ML estimates for real and hypothetical materials:

Formula & Method & Remark & Electron barrier [eV] \\
\hline
Zr5Te4 on F-terminated diamond(110) & ML-r²SCAN with HSE06 band edges & this method failed a lab check & 0.55 \\
Yb3Ge5 on CdTe(001) & ML-r²SCAN with HSE06 band edges & this method failed a lab check & -0.02 \\
Hf$_3$Si$_2$ contact on Ge(001) & ML-r²SCAN with HSE06 band edges & this method failed a lab check & 0.50 \\
ReB$_2$ contact on 3C-SiC(001) & ML-r²SCAN with HSE06 band edges & this method failed a lab check & 0.35 \\
OsO2 on InGaP2(110) & ML-r²SCAN with HSE06 band edges & this method failed a lab check & 0.80 \\
Nb$_6$C$_5$ contact on GaN(10-10) & ML-r²SCAN with HSE06 band edges & this method failed a lab check & 0.71 \\
NiAs contact on Ge(111) & ML-r²SCAN with HSE06 band edges & this method failed a lab check & 0.60 \\
Au$_3$In contact on AlP(110) & ML-r²SCAN with HSE06 band edges & this method failed a lab check & 1.07 \\